Estimates, from a fitted model

Columns: ML-estimated thermal conductivity λ [W/(m K)]; ML-estimated Debye characteristic temperature [kelvin]
NbAsS = 6.6 389
Cu3NbS3.64Se0.36 = 3.04 289
Ta2InSe4 = 2.76 177
KSiNO = 4.79 540
OsWS4 = 21.4 253
EuS2 = 2.52 270
Hg0.86Cd0.14Te = 0.85 138
Na3Bi2I6Cl3 (P-3m1, trigonal) = 0.322 132